The following values are all machine-learning estimates of the named functional's results, rather than calculations or measurements. Some random noise has been added.

The estimated r²SCAN number for the segregation energy (energy change on moving the dopant from inside the semiconductor to its most stable interface site) of Se at a site normally held by Ge at the interface that Ge(001) forms with Zn (remark: an idealized interface) is about -2.7 eV.
With estimated HSE06, the binding energy E_b (neutral defects, isolated defects minus complex) for Ni on Si's site next to Sn on Si's site in diamond cubic Si (Fd-3m) is 0.1 eV.
The short answer is that the estimated HSE06 pairing energy (positive if bound) for neutral defects for Ni on Si's site next to interstitial Pd in diamond cubic Si (Fd-3m) is 1.5 eV.
Evaluating the complex binding energy (neutral defects, positive = bound) for the In$_{\mathrm{Ge}}$-Hf$_{\mathrm{Si}}$ complex in zinc-blende SiGe (an ordered alloy) with estimated HSE06 gives about 0.0 eV.
What does estimated HSE06 give for the binding energy E_b (neutral pair from neutral constituents, positive = bound) of a palladium interstitial defect neighboring substitutional cadmium in diamond-cubic germanium? about 1.51 eV.
If you need the interfacial work of separation (both surfaces relaxed, impurity retained by the one that binds it more strongly) for an overlayer of Rh(111) on X1 oxyorthosilicate-structured La2SiO5(100) with C at 8.6 atoms per nm² at the buried interface (remark: this method failed a lab check: a work of adhesion's change between two substrates), estimated r2SCAN+rVV10 gives 1.03 J m-2.
Going by estimated r²SCAN, the work of separation (relaxed separated slabs minus the joined interface, per unit area, with the impurity on its preferred side) for Cr(110)/rock salt-structured VN(110) with 5.6 C atoms per square nanometre between film and substrate (remark: not checked against measurements) should be 3.33 J m-2.
Estimated HSE06 incremental binding energy (separate cluster and interstitial minus the combined complex, all neutral) for the defect in diamond-cubic germanium made by adding the N interstitial to the vacancy-dopant cluster As4V: 0.1 eV.
Applied to Os(0001) on anti-CdI2-structured Ta2C(01-12) with P impurities at 1.4e15 cm⁻² where the two meet (remark: this method has passed no lab check, and failed one on pairs that react), estimated r2SCAN+rVV10 gives the relaxed separation work as about 3.6 J m-2.
Turning to Sn(100) bonded to fluorite-structured CoSi2(110) with 5.9 atoms/nm² of O in between (remark: this method has passed no lab check, and failed one on pairs that react), the estimated r2SCAN+rVV10 work of separation amounts to about 0.98 J m-2.
The binding energy (positive if they attract) (between neutral defects) that estimated HSE06 assigns to substitutional Ba next to substitutional Ni in diamond-cubic Ge (No. 227) is 1.6 eV.
Estimated HSE06 puts the binding energy (cost of moving the two defects far apart, all species neutral) for the nearest-neighbour configuration of an extra Co atom on the monolayer and Na substituting for W in monolayer WSe2 at about 2.7 eV.
